Machine-learning estimates, not calculations

We ran surrogate HSE on C-site F paired with C-site F in 4H-SiC and found that its E<sub>b</sub> (positive if bound) for (F<sub>C</sub>-F<sub>C</sub>)<sup>0</sup> from F<sub>C</sub><sup>0</sup> + F<sub>C</sub><sup>0</sup> is 2.36 eV.